These calculated values have been blurred a little, so none is exact

Crystal, Symmetry, System, Method, Remark, Result
o-HfO2, Pca21, nearest-neighbour pair of one N atom in place of a host O atom and one Ta atom in place of a host Hf atom, approximate HSE06, some electrons of N_O–Ta_Hf(-6) may be the host's own; N_O–Ta_Hf(-6) may not be converged; some electrons of N_O–Ta_Hf(-8) may be the host's own; N_O–Ta_Hf(-8) may not be converged, -6/-8 thermodynamic level (from VBM) 5.51 eV
β-Ga2O3, -, S on O's site next to S on O's site, approximate HSE06, -, transition level above valence band (+2/0) 2.61 eV
"Hf0.5Zr0.5O2 in hafnia's polar orthorhombic form, with Hf and Zr in alternate (001) planes", -, nearest-neighbor pair of substitutional Sr on the Hf sublattice and Si on the Hf site, approximate HSE06, the host may rearrange around Si_Hf–Sr_Hf(0), ε(0/-2) referenced to the valence band edge 2.11 eV
zircon-type ZrSiO4, -, La on the Zr sublattice paired with N on the O sublattice at nearest-neighbour distance, approximate HSE06, La_Zr–N_O(+4) may not be converged; La_Zr–N_O(+3) may not be converged; the host may rearrange around La_Zr–N_O(+3); the host may rearrange around La_Zr–N_O(+4), (+4/+3) level measured from the valence band maximum 0.44 eV
C, Fd-3m, Be at a C site next to Ge substituting for C, approximate HSE06, at or just beyond a band edge in HSE06, transition level for +1/0 relative to the VBM 0.1 eV
4H-SiC, -, pair made of a vanadium substitutional on Si and a B substitutional on C, approximate HSE06, -, transition level above valence band (0/-1) 2.69 eV
zinc-blende BAs, -, As on B's site next to Be on B's site, approximate HSE06, -, 0/-1 thermodynamic level (from VBM) 1.65 eV
bixbyite Y2O3, -, nearest-neighbour configuration of an extra O atom between lattice sites and Al at a site normally held by Y, approximate HSE06, -, transition level above valence band (0/-2) 2.31 eV
rutile SnO2, -, Zn substituting for Sn, approximate HSE06, -, E(+1/0) − E_VBM 0.16 eV
zinc-blende SiGe, F-43m, "Si vacancy, an ordered alloy", approximate HSE06, -, thermodynamic charge transition level (-1/-2) from the valence band 0.75 eV
hexagonal La2O3, -, germanium atom occupying a lanthanum site next to zirconium on the lanthanum site, approximate HSE06, Ge_La–Zr_La(0) has rearranged away from the named sites; the host may rearrange around Ge_La–Zr_La(0), thermodynamic charge transition level (0/-2) from the valence band 4.22 eV
diamond-cubic Ge, Fd-3m, vacancy on the germanium site, approximate HSE06, -, transition level above valence band (-2/-3) 0.38 eV
zinc-blende ZnS, -, Na at a site normally held by Zn with one Ag atom in place of a host Zn atom as its nearest neighbour, approximate HSE06, -, transition level above valence band (-1/-2) 0.93 eV
anatase TiO2, -, nearest-neighbour pair of Y at a site normally held by Ti and the N-on-O substitution, approximate HSE06, -, transition level above valence band (+1/-2) 1.86 eV
bixbyite In2O3, -, complex of silicon in place of one indium atom and a vacancy on the indium site, approximate HSE06, the host may rearrange around Si_In–v_In(+3); the host may rearrange around Si_In–v_In(+2), ε(+3/+2) above the valence band maximum 0.98 eV
2H-WS2, P63/mmc, W vacancy, approximate HSE06, v_W(-3) may not be converged, "-2/-3 level, VBM-referenced 1.34 eV"
HfSiO4, I41/amd, Ti_Hf-V_O pair, approximate HSE06, some electrons of Ti_Hf–v_O(-3) may be the host's own, location of ε(-2/-3) above the valence band edge 7.1 eV
alpha-SnO, P4/nmm, "extra, interstitial H atom", approximate HSE06, at or just beyond a band edge in HSE06, E(+1/-1) − E_VBM 0.73 eV
monoclinic ZrO2, -, Hf occupying one Zr site as a nearest neighbour of the Si_Zr substitutional defect, approximate HSE06, -, ε(+1/0) − E_V 0.99 eV
bixbyite Sc2O3, -, V_O vacancy beside a F atom occupying an O site, approximate HSE06, -, ε(0/-1) − E_V 5.98 eV
bulk 2H-WSe2, -, vacancy on the W site paired with a missing W atom, approximate HSE06, v_W–v_W(-3) may not be converged, "-2/-3 level, VBM-referenced 1.39 eV"
beta-Si3N4, P63/m, P substituting for Si directly beside interstitial H, approximate HSE06, -, ε(0/-2) referenced to the valence band edge 3.99 eV
CaF2, Fm-3m, Y substituting for Ca next to a V_F vacancy, approximate HSE06, at or just beyond a band edge in HSE06, -1/-2 charge-state transition energy above the VBM 9.9 eV
h-BN, -, Si_B-V_N pair, approximate HSE06, -, ε(+2/+1) − E_V 1.42 eV